Formula	Method	Remark	ΔE_form [eV/atom]
Ge19.3Y12.4Al6.9O49.1N12.3 glass	ML-DFT (r2SCAN)	a learned potential made the glass	-2.45